Properties predicted by machine learning (not calculations).

Task: estimate the ML-r2SCAN+rVV10 result for P-4m2 Ga2AsP(001) [zincblende (100)] on Pbcn CaNb2O6(010) (remark: this method failed a lab check).
Answer: work of separation per unit area 0.8 J m-2

Task: estimate the ML-r2SCAN+rVV10 result for the MoSe2 (0001)/tetragonal MoO2 (100) interface, coincidence cell 3 (remark: this method failed a lab check).
Answer: work of separation per unit area 0.3 J m-2

Task: estimate the ML-r2SCAN+rVV10 result for the Al (111)/ZrGeTe4 (010) interface (remark: this method failed a lab check).
Answer: work of separation per unit area 0.5 J m-2

Q: What does ML-r2SCAN+rVV10 give for Fm-3m CaF2(110) on Pca21 HfO2(100), fit 2 (remark: this method failed a lab check)?
A: The work of separation per unit area is 1.2 J m-2.

Q: What does ML-r2SCAN+rVV10 give for the InF3 (10-11)/CaO (100) interface (remark: this method failed a lab check)?
A: The work of separation per unit area is 1.1 J m-2.

Task: estimate the ML-r2SCAN+rVV10 result for the Ru2Si (100)/rhombohedral Al2O3 (01-12) interface (remark: this method failed a lab check).
Answer: work of separation per unit area 1.8 J m-2

Q: What does ML-r2SCAN+rVV10 give for the SrTa4O11 (11-20)/Mg2Sn (111) interface (remark: this method failed a lab check)?
A: The work of separation per unit area is 1.2 J m-2.

Task: estimate the ML-r2SCAN+rVV10 result for Pnma BaCO3(001) on C2/c BiVO4(110), fit 2 (remark: this method failed a lab check).
Answer: work of separation per unit area 0.8 J m-2

Q: What does ML-r2SCAN+rVV10 give for the Cu (100)/RuTe2 (110) interface (remark: this method failed a lab check)?
A: The work of separation per unit area is 1.9 J m-2.

Q: What does ML-r2SCAN+rVV10 give for Pm-3m SrTiO3(110) on Pnma CaSnO3(001) (remark: this method failed a lab check)?
A: The work of separation per unit area is 3.0 J m-2.

Task: estimate the ML-r2SCAN+rVV10 result for the AlP (110)/ZnTe (110) interface (remark: this method failed a lab check).
Answer: work of separation per unit area 0.7 J m-2

Task: estimate the ML-r2SCAN+rVV10 result for the Cu3AsS4 (010)/IrO2 (100) interface (remark: this method failed a lab check).
Answer: work of separation per unit area 1.4 J m-2

Task: estimate the ML-r2SCAN+rVV10 result for the BaMg2P2 (10-11)/WSe2 (0001) interface (remark: this method failed a lab check).
Answer: work of separation per unit area 0.4 J m-2

Q: What does ML-r2SCAN+rVV10 give for P63/mmc Cr2AlC(0001) on P3121 GeO2(10-10) (remark: this method failed a lab check)?
A: The work of separation per unit area is 3.6 J m-2.

Task: estimate the ML-r2SCAN+rVV10 result for the TiO (001)/HfSiO4 (101) interface (remark: this method failed a lab check).
Answer: work of separation per unit area 2.0 J m-2

Task: estimate the ML-r2SCAN+rVV10 result for the YZn (110)/La3TaO7 (001) interface (remark: this method failed a lab check).
Answer: work of separation per unit area 1.8 J m-2